Machine-learning estimates, not calculations

crystal, functional, remark, work of separation [J m⁻²]
Co(0001) on VSi-ended V3Si(001) (A15 structure), ML-estimated r2SCAN+rVV10, "this method has passed no lab check, and failed one on pairs that react", 4.7
Im3̄m Nb (111) on a P3̄m1 CaI₂ (0001) substrate, ML-estimated r2SCAN+rVV10, this method failed a lab check: work of separation, 0.7
C2/m TiO (001) on a Cmcm ScGe (010) substrate, ML-estimated r2SCAN+rVV10, -, 1.6
Pnma YF₃ (101) on an I4̄2d CaGeN₂ (110) substrate, ML-estimated r2SCAN+rVV10, -, 0.9